Estimated by a model fitted to DFT

We ran ML-r2SCAN+rVV10 on nickel monoaluminide (110) on a monoclinic gallium oxide (100) substrate (remark: this method failed a lab check: work of separation) and found that its work of separation (WoS) is 1.06 J/m².